Estimated by a model fitted to DFT

[ML-estimated HSE06] α-GaN, first-neighbour pair formed by a single Si atom replacing N and a single Ga vacancy: binding energy with pair and constituents neutral = 4.69 eV
[estimated HSE06] o-HfO2 (Pca21), single W atom replacing Hf as a nearest neighbour of Te on the O sublattice: charge-conserving binding energy for Te_O(0) + W_Hf(-4) → Te_O–W_Hf(-4) = 1.55 eV